Estimates, from a fitted model

For each compound: ML-estimated stiffness coefficient C44 [GPa]; ML-estimated average volume per atom [Å³]; ML-estimated formation enthalpy [eV/atom]; ML-estimated Young's modulus [GPa]
NiAu3 = 58, 15.4, 0.04, 100
CsMg2F5 = 26.3, 15.3, -3.65, 70
GaAs0.25P0.75 = 67, 21, -0.49, 130
Rb4Zn10GaAs9 = 20.0, 24, -0.45, 57
B12Nd (Fm-3m, No. 225) = 210, 8.3, -0.30, 440
NbCu8 = 75, 12.5, 0.02, 140
Cs0.02Rb0.98I = 2.84, 50, -1.71, 13
ZrNbPd3 = 71, 16.3, -0.61, 160
Mn3In = 50.1, 15.9, -0.04, 120
PrBr0.3B5.57 = 95, 10.6, -0.56, 270
Nb4.76V0.01Te4 = 63, 22, -0.45, 110
YHfV = 28.9, 23, -0.01, 79
SrMg1.27Ga0.73 = 25.1, 29, -0.27, 44
GeCu (Pm-3m, No. 221) = 45.9, 14.9, 0.04, 110
CuAgF3 = 20.9, 12.4, -1.57, 51
K2AgBiCl6 = 7.8, 29, -1.45, 21